| formula | space group | theory | bulk modulus B0 [GPa] |
|---|---|---|---|
| BiLaO12Rb6 | Amm2 | ML-r²SCAN+rVV10 | 43.6 |
| Bi2Li9Mn11O26Zn | F-43m | ML-r²SCAN+U | 119 |
| Cs3HI2 | P-3m1 | ML-r²SCAN+rVV10 | 11.8 |
| Fe2IrRe3V6 | P-42m | ML-DFT (r2SCAN) | 237 |
| Zr3Ti5MnNbC6 | R-3m | ML-DFT (r2SCAN) | 168 |
| S2Sn5 | C2/m | ML-r²SCAN+rVV10 | 34.2 |
| BiMo2Na2O12W2 | P4_2/nnm | ML-DFT (PBEsol) | 204 |
| Cu2Ge2Nd | I4/mmm | ML-DFT (r2SCAN) | 108 |
| Te6VW2 | P-1 | ML-DFT (r2SCAN) | 27.3 |
| MnNi2In2 | Imm2 | ML-DFT (r2SCAN) | 113 |
| Ta2Sb2S3O4 | P3 | ML-r²SCAN+rVV10 | 43.6 |
| O7Ra3V2 | P2_1/m | ML-DFT (r2SCAN) | 71 |
| Al4C11Cr4Sc2Y3 | C2/m | ML-DFT (r2SCAN) | 163 |
| CuGe3BiTe | P3m1 | ML-r²SCAN+rVV10 | 56 |
| Sc5Au4Ga | P4/mmm | ML-DFT (r2SCAN) | 108 |
| Na2S12Zn11 | P-4m2 | ML-DFT (r2SCAN) | 69 |